Estimated by a model fitted to DFT

ML-r²SCAN+rVV10 run on cubic Co2MnGa (100)/rhombohedral MgCN2 (01-12) (remark: this method failed a lab check: work of separation) finished: work per unit area to separate the interface into two free surfaces = 0.91 J/m²
ML-r²SCAN+rVV10 run on orthorhombic HfSi2 (010)/wolframite InNbO4 (110) (remark: this method failed a lab check: work of separation) finished: work per unit area to separate the interface into two free surfaces = 2.4 J/m²